Surrogate-model predictions

polar orthorhombic HfO2, single Sr atom replacing Hf as a nearest neighbour of the W-on-Hf substitution by estimated HSE06 -> binding energy (attraction positive) for Sr_Hf(-2) + W_Hf(+1) → Sr_Hf–W_Hf(-1) 0.63 eV
hafnon, HfSiO4, Be_Hf-W_Si pair by ML-estimated HSE06 -> binding energy (positive if they attract) (Be_Hf(-2) + W_Si(+1) → Be_Hf–W_Si(-1)) 1.45 eV